A fitted model's guesses for known or invented materials (not calculations)

With ML-r2SCAN+rVV10, we obtain for BeRb2Te2 (Cmmm, #65) (remark: without LO-TO splitting) a highest phonon wavenumber at q = 0 (without LO–TO splitting) of 819 1/cm.

With ML-r2SCAN meta-GGA, we obtain for the crystalline YAlN2/amorphous ZrO2 interface (remark: a learned potential made the glass; this method failed a lab check) an effective work function (EWF) of 3.64 eV.

Calculations on P-31m BaSb2O6(10-11) on I-43d Bi4Si3O12(110) with ML-r2SCAN+rVV10 with HSE06 band edges yield a hole barrier from BaSb2O6 into Bi4Si3O12 of -1.16 eV.

Calculations on the (01-12) face of La2O3 (lanthanum oxide) (R-3c, #167) with ML-r2SCAN+rVV10 yield an ionization potential (IP) of 4.16 eV.

With ML-r2SCAN+rVV10, we obtain for B2BiSe6 (001) (P-1, #2) an ionization potential (IP) of 5.52 eV.

Calculations on BaCa4Ga3Ni (310) (Cmm2, #35) with ML-r2SCAN meta-GGA yield a work function φ of 2.65 eV.

With ML-r2SCAN+U, we obtain for Ga2O4Ta (Imma, #74) a bulk elastic modulus of 131 GPa.

With ML-r2SCAN with HSE06's shift, we obtain for amorphous La38Si32Ti30 oxide (remark: a learned potential made the glass; this method failed a lab check) an estimated Tauc bandgap Eg of 4.57 eV.

With ML-HSE06 hybrid DFT, we obtain for CsKO3Ti (P-4, #81) a total (electronic + ionic) dielectric constant of 10.3.

With ML-r2SCAN+rVV10 with HSE06 band edges, we obtain for cubic GaSb(110)/monoclinic InGa3N4(010) [wurtzite (11-20)] a hole barrier from GaSb into InGa3N4 of 1.62 eV.

With ML-r2SCAN+rVV10, we obtain for a CuPd(110)/IrSi(011) stack (remark: this method failed a lab check) an ideal work of separation (W_sep) of 3.41 J m⁻².

With ML-r2SCAN+rVV10, we obtain for the Pt(110)/monolayer MoS2 contact an unrelaxed work of adhesion of 1.75 J m⁻².

Calculations on Ga2Sc7TiZr3 (Im-3m, #229) with ML-r2SCAN meta-GGA yield a formation energy of -0.15 eV/atom.

With ML-r2SCAN+rVV10 with HSE06 band edges, we obtain for P-3m1 HfS2(0001) on F-43m GaP(110) a hole barrier from HfS2 into GaP of -1.02 eV.

With ML-r2SCAN meta-GGA, we obtain for Sc6Al2N (Fm-3m) an intrinsic resistivity at 300 K of 78 μΩ·cm.

With ML-r2SCAN meta-GGA, we obtain for Ga3Li2Nd2 (Cmcm, #63) an intrinsic resistivity at 300 K of 84 μΩ·cm.